ML-DFT (r2SCAN) gives RbTaNb3SeO13 (P-1) a hole eff. mass of 7.7 m0.
ML-r2SCAN+rVV10 with HSE06 band edges gives Sr₃As₄ (110) [Fdd2] with a ZrIr₃ (100) [Pm3̄m] overlayer (remark: this method failed a lab check) an n-type barrier height of 0.51 eV.
ML-DFT (r2SCAN) gives Cu₈CrZn₈Zr₃HfCa₃ (P2₁/c, #14) an estimated bandgap of 0.00 eV.
ML-RPBE gives the (113) surface of Ta3Cu2ZnGe6 (P4/mmm) an adsorption energy of CO calculated with the RPBE functional of -1.37 eV.
ML-DFT (r2SCAN) predicts that CuCoCr4Se4S4 (P-42c) has an E_f of -0.75 eV/atom.
ML-HSE06 with spin–orbit coupling predicts that the GaAs₁₋ₓSbₓ (x = 0.375)/InAs₁₋ₓPₓ (x = 0.25) heterojunction on a (001) Al₀.₃₇₅Ga₀.₆₂₅P substrate (remark: this method failed a lab check) has a valence band discontinuity ΔEv (positive if higher in GaAs₀.₆₂₅Sb₀.₃₇₅) of 0.36 eV.
ML-DFT-PBEsol gives Bi₄Sn₄K₃ (C2/m, #12) an intrinsic resistivity at 300 K of 141 micro-ohm cm.
ML-r2SCAN+rVV10 with HSE06 band edges predicts that the Cr (110)/LaGaO₃ (010) (orthorhombic perovskite type) interface has an n-type barrier height of 2.02 eV.